Formula & Symmetry & Method & Formation energy per atom [eV atom⁻¹] \\
\hline
Cs3TlF6 & I4/mmm & ML-r2SCAN meta-GGA & -2.64 \\